Machine-learning estimates, not calculations

[ML-estimated r2SCAN+rVV10] hexagonal La10Si8O3(10-10) covered by hexagonal Zn(10-10): work of separation = 1.78 J/m²
[ML-estimated r2SCAN+rVV10] TiSi2(010) [Cmcm] covered by cubic ScSb(100): work of separation = 1.88 J/m²
[ML-estimated r2SCAN+rVV10] cubic HfRu(100) covered by bcc Cs(110): work of separation = 1.05 J/m²
[ML-estimated r2SCAN+rVV10] cubic GeTe(100) covered by face-centered cubic Pb(111) (remark: this method failed a lab check: work of separation): work of separation = 0.65 J/m²
[ML-estimated r2SCAN+rVV10] hexagonal YB2(11-20) covered by bct In(110): work of separation = 2.05 J/m²
[ML-estimated r2SCAN+rVV10] body-centered cubic Nb(110) covered by orthorhombic Nb3B4(001): work of separation = 4.23 J/m²
[ML-estimated r2SCAN+rVV10] C2/m TiO(201) on Fm-3m NaCl(110) (remark: this method failed a lab check: work of separation): work of separation = 0.68 J/m²
[ML-estimated r2SCAN+rVV10] Fm-3m Ag(111) on P42/mnm CrO2(110): work of separation = 1.39 J/m²
[ML-estimated r2SCAN+rVV10] Fd-3m LuRh2(100) on P63/mmc WS2(0001) (remark: this method failed a lab check: work of separation): work of separation = 1.36 J/m²
[ML-estimated r2SCAN+rVV10] tetragonal TaAs(103) covered by hexagonal Ru(0001): work of separation = 3.41 J/m²
[ML-estimated r2SCAN+rVV10] orthorhombic Ir2Si(100) covered by antifluorite Ir2P(110): work of separation = 3.91 J/m²
[ML-estimated r2SCAN+rVV10] Pbcn Mo2C(111) on Pbcn W2C(010): work of separation = 5.25 J/m²
[ML-estimated r2SCAN+rVV10] tetragonal MgF2(100) covered by tetragonal Sn(101) (remark: this method failed a lab check: work of separation): work of separation = 0.26 J/m²
[ML-estimated r2SCAN+rVV10] FeB-type TiB(001) covered by face-centered cubic Pd(100): work of separation = 4.89 J/m²
[ML-estimated r2SCAN+rVV10] cubic PbS(100) covered by cubic ZnSe(100): work of separation = 0.5 J/m²
[ML-estimated r2SCAN+rVV10] P4/mmm SrNb4O6(001) on Im-3m Ir3Ge7(110): work of separation = 1.43 J/m²
[ML-estimated r2SCAN+rVV10] hexagonal Zr5Al3C(10-11) covered by hexagonal Re(10-10): work of separation = 4.57 J/m²
[ML-estimated r2SCAN+rVV10] body-centered cubic K(110) covered by cubic TiRu(111): work of separation = 1.21 J/m²
[ML-estimated r2SCAN+rVV10] cubic YZn(111) covered by cubic ScPt3(111): work of separation = 3.32 J/m²
[ML-estimated r2SCAN+rVV10] monoclinic Bi2In4S9(100) covered by trigonal CaMg2Bi2(0001): work of separation = 0.51 J/m²
[ML-estimated r2SCAN+rVV10] rhombohedral ZnGeO3(0001) covered by hexagonal Mg(0001) (remark: this method failed a lab check: work of separation): work of separation = 1.11 J/m²
[ML-estimated r2SCAN+rVV10] orthorhombic GdAlO3(110) covered by L12 VRh3(111) (remark: this method failed a lab check: work of separation): work of separation = 1.54 J/m²
[ML-estimated r2SCAN+rVV10] Cmcm CaTi2O4(010) on P63/mmc Er(0001): work of separation = 3.11 J/m²
[ML-estimated r2SCAN+rVV10] orthorhombic SiS2(110) covered by orthorhombic Bi2GeO5(100): work of separation = 0.22 J/m²
[ML-estimated r2SCAN+rVV10] Pnnm Zr2Se(010) on P3121 Te(10-10) (remark: this method failed a lab check: work of separation): work of separation = 2.43 J/m²
[ML-estimated r2SCAN+rVV10] F-43m InSb(110) on R-3m NaTmS2(10-14): work of separation = 0.47 J/m²
[ML-estimated r2SCAN+rVV10] Pnma PdSi(011) on P63/mmc PdTe(10-10): work of separation = 1.63 J/m²
[ML-estimated r2SCAN+rVV10] cubic LaRu2(110) covered by orthorhombic HfSi2(010): work of separation = 4.78 J/m²
[ML-estimated r2SCAN+rVV10] P4/mmm TiAlN2(110) [rock salt (100)] on I-42d MgGeAs2(001) (remark: this method failed a lab check: work of separation): work of separation = 1.18 J/m²
[ML-estimated r2SCAN+rVV10] monoclinic ZrTe3(001) covered by full-Heusler Co2FeAl(110): work of separation = 1.59 J/m²
[ML-estimated r2SCAN+rVV10] P63/mmc Ti2GaN(0001) on P42/mmc PtS(101) (remark: this method failed a lab check: work of separation): work of separation = 4 J/m²
[ML-estimated r2SCAN+rVV10] CsCl-type HoRh(100) covered by orthorhombic YSi(010): work of separation = 3.2 J/m²